Surrogate-model predictions

surrogate r²SCAN+rVV10 run on orthorhombic ZrGe2(021) deposited on cubic YB6(110) finished: ideal work of separation (W_sep) = 2.11 J/m^2